ML-DFT-HSE06 predicts that Pt12Ta9O20F29 (space group I4/m) has a predicted least direct gap with spin-orbit coupling of 2.07 eV.
ML-r2SCAN+rVV10 predicts that trigonal CdPbTeO6 (space group P312, no. 149) has a predicted least direct gap with spin-orbit coupling of 1.07 eV.